Surrogate-model predictions

Calculations on hexagonal Ho (10$\bar{1}$0) on a cubic MgS (100) substrate with surrogate r²SCAN+rVV10 (remark: this method failed a lab check: work of separation) yield an ideal work of separation (W$_{sep}$) of 1.14 J/m2.

With surrogate r²SCAN+rVV10, we obtain for fcc Co (100) on a MAX-phase Zr$_2$InN (0001) substrate an ideal work of separation (W$_{sep}$) of 4.66 J/m2.

Calculations on chalcopyrite CaGeN$_2$ (001) on a hexagonal ZnO (11$\bar{2}$0) substrate with surrogate r²SCAN+rVV10 yield an ideal work of separation (W$_{sep}$) of 2.71 J/m2.

With surrogate r²SCAN+rVV10, we obtain for Pnma HfSi(110) on F-43m ZnTe(110) (remark: this method failed a lab check: work of separation) an ideal work of separation (W$_{sep}$) of 1.04 J/m2.

Calculations on hexagonal C (0001) on a tetragonal Ta$_3$B$_2$ (110) substrate with surrogate r²SCAN+rVV10 yield an ideal work of separation (W$_{sep}$) of 1.52 J/m2.

With surrogate r²SCAN+rVV10, we obtain for rutile CoF$_2$ (110) on a tetragonal HgI$_2$ (001) substrate an ideal work of separation (W$_{sep}$) of 0.24 J/m2.

Calculations on α2-Ti$_3$Al (0001) on a SnSe (010) [Cmcm] substrate with surrogate r²SCAN+rVV10 (remark: this method failed a lab check: work of separation) yield an ideal work of separation (W$_{sep}$) of 2.22 J/m2.

Calculations on Fm-3m HgPo(110) on P42/mnm GeO2(110) with surrogate r²SCAN+rVV10 (remark: this method failed a lab check: work of separation) yield an ideal work of separation (W$_{sep}$) of 0.72 J/m2.

With surrogate r²SCAN+rVV10, we obtain for CsCl-type TmTl (110) on a monoclinic Nb$_6$C$_5$ (11$\bar{1}$) substrate an ideal work of separation (W$_{sep}$) of 2.91 J/m2.

Calculations on Pm-3m VTc(110) on P4/nmm TaMoN(001) with surrogate r²SCAN+rVV10 yield an ideal work of separation (W$_{sep}$) of 3.05 J/m2.

Calculations on orthorhombic FeAl$_3$Si$_2$ (001) on a tetragonal Y$_2$BiO$_2$ (001) substrate with surrogate r²SCAN+rVV10 yield an ideal work of separation (W$_{sep}$) of 2.35 J/m2.

Calculations on Pm-3m ScAl3(100) on P63/mcm Hf5Ge3(10-10) with surrogate r²SCAN+rVV10 yield an ideal work of separation (W$_{sep}$) of 3.32 J/m2.

Calculations on Pnma TiB(101) on I4/m Hf5Te4(110) with surrogate r²SCAN+rVV10 yield an ideal work of separation (W$_{sep}$) of 2.11 J/m2.

Calculations on cubic LaMg$_2$ (111) on a tetragonal Sn (110) substrate with surrogate r²SCAN+rVV10 yield an ideal work of separation (W$_{sep}$) of 2.36 J/m2.

Calculations on K(110) on GeO2(0001) (quartz structure) with surrogate r²SCAN+rVV10 (remark: this method failed a lab check: a work of adhesion's change between two substrates) yield a separation work of 0.87 J/m2.

Calculations on kesterite Cu$_2$ZnGeTe$_4$ (100) on an orthorhombic CaNb$_2$O$_4$ (100) substrate with surrogate r²SCAN+rVV10 yield an ideal work of separation (W$_{sep}$) of 1.31 J/m2.

With surrogate r²SCAN+rVV10, we obtain for Pna21 MgSiN2(100) on P63/mmc BaAgSb(10-12) an ideal work of separation (W$_{sep}$) of 1.39 J/m2.

With surrogate r²SCAN+rVV10, we obtain for Fm-3m PbS(110) on Fd-3m C(110) an ideal work of separation (W$_{sep}$) of 1.52 J/m2.

With surrogate r²SCAN+rVV10, we obtain for Pmmn Cu3Ge(001) on P-3m1 SrZn2P2(10-11) (remark: this method failed a lab check: work of separation) an ideal work of separation (W$_{sep}$) of 1.17 J/m2.

With surrogate r²SCAN+rVV10, we obtain for tetragonal Hf$_2$Ge (112) on a cubic YbHg (111) substrate an ideal work of separation (W$_{sep}$) of 2.63 J/m2.

With surrogate r²SCAN+rVV10, we obtain for C2/m Sr2Ru3O10(100) on P-3m1 CaMg2N2(10-11) (remark: this method failed a lab check: work of separation) an ideal work of separation (W$_{sep}$) of 1.3 J/m2.

Calculations on tetragonal W$_5$Si$_3$ (100) on an α-Pa (101) substrate with surrogate r²SCAN+rVV10 yield an ideal work of separation (W$_{sep}$) of 3.96 J/m2.

Calculations on TiAl (101) deposited on VC (110) with surrogate r²SCAN+rVV10 (remark: this method has passed no lab check, and failed one on pairs that react) yield a separation work of 4.76 J/m2.

Calculations on CsCl-type NdCd (100) on a monoclinic SrNb$_2$O$_6$ (010) substrate with surrogate r²SCAN+rVV10 (remark: this method failed a lab check: work of separation) yield an ideal work of separation (W$_{sep}$) of 2.02 J/m2.

With surrogate r²SCAN+rVV10, we obtain for R-3m LaCuO2(01-12) on R-3 CrBr3(0001) an ideal work of separation (W$_{sep}$) of 0.39 J/m2.

Calculations on B2 VTc (100) on a spinel ZnCr$_2$O$_4$ (100) substrate with surrogate r²SCAN+rVV10 (remark: this method failed a lab check: work of separation) yield an ideal work of separation (W$_{sep}$) of 4.03 J/m2.

Calculations on hexagonal NbSe$_2$ (0001) on a cubic CsBr (110) substrate with surrogate r²SCAN+rVV10 (remark: this method failed a lab check: work of separation) yield an ideal work of separation (W$_{sep}$) of 0.31 J/m2.

With surrogate r²SCAN+rVV10, we obtain for tetragonal Y$_2$BiO$_2$ (103) on an α-Pt$_2$Si (100) substrate an ideal work of separation (W$_{sep}$) of 1.79 J/m2.

Calculations on Pm-3m SrTl(110) on P21/m TiS3(10-1) with surrogate r²SCAN+rVV10 (remark: this method failed a lab check: work of separation) yield an ideal work of separation (W$_{sep}$) of 1.41 J/m2.

With surrogate r²SCAN+rVV10, we obtain for trigonal Ta$_2$C (0001) on a tetragonal CuMnAs (100) substrate an ideal work of separation (W$_{sep}$) of 3.75 J/m2.

With surrogate r²SCAN+rVV10, we obtain for fcc Co (110) on a tetragonal NbAs (103) substrate an ideal work of separation (W$_{sep}$) of 3.1 J/m2.

Calculations on β-Mo$_2$N (100) on a tetragonal PbTiO$_3$ (210) substrate with surrogate r²SCAN+rVV10 (remark: this method failed a lab check: work of separation) yield an ideal work of separation (W$_{sep}$) of 2.1 J/m2.